| Crystal | Theory | Remark | Unrelaxed work of separation [J/m²] |
|---|---|---|---|
| AuTl electrode on Al2O3 | ML-r²SCAN | a learned potential made the glass | 0.3 |
| largely disordered CaMo electrode on HfO2 | ML-r²SCAN | a learned potential made the glass | 3.4 |
| crystalline MoIn on amorphous ZrO2 | ML-r²SCAN | a learned potential made the glass | 1.3 |
| largely disordered La on amorphous SiO2 | ML-r²SCAN | a learned potential made the glass | 3.4 |